Surrogate-model predictions

According to estimated HSE06, a complex of Sc on the Al site and interstitial Li in wurtzite AlN (remark: shallow levels aren't counted) has a E_C − ε(+1/-1) of 0.42 eV. According to ML-HSE06, an interstitial Cr atom directly beside a vacancy left by a missing Si atom in zircon, ZrSiO4 (remark: shallow levels aren't counted) has a E(+2/+1) − E_VBM of 1.71 eV.